Machine-learning estimates, not calculations

Calculations on a film of rhombohedral LaCuO2(11-20) on cubic SrS(100) with estimated r²SCAN+rVV10 yield a work of separation of 0.6 J/m².